Neural-network predictions for materials that may not exist

* amorphous Si92Mg8 oxynitride with 7% N: ML-r2SCAN (remark: a learned potential made the glass) formation energy E_f -2.75 eV atom⁻¹
* melt-quenched amorphous Al2O3-SiO2-TiO2 (molar ratio 32.5:62.3:5.3): ML-r2SCAN (remark: a learned potential made the glass) formation energy E_f -3.01 eV atom⁻¹